Surrogate-model predictions

A complex of a C vacancy and interstitial Li in 4H-carborundum (P63mc) was studied in estimated DFT-HSE06, where its pair binding energy for V_C²⁻ + Li_i⁺ → (V_C–Li_i)⁻ (energy released on pairing) equals 2.96 eV.
A complex of F substituting for O and Re substituting for Hf in orthorhombic hafnium(IV) oxide (HfO2) (Pca21) was studied in surrogate DFT-HSE06, where its pair binding energy for F_O⁻ + Re_Hf³⁻ → (F_O–Re_Hf)⁴⁻ (energy released on pairing) equals 1.09 eV.